Machine-learning estimates for materials that may not exist (not first-principles results):

Calculations on the chromium(110)/Hf-ended strontium hafnate (101) interface with ML-r2SCAN+rVV10 with HSE06 band edges yield an n-type barrier height of 2.0 eV.